Ti3PN2 [P63/mmc], (10-13) surface by ML-PBEsol -> electron work function 3.64 eV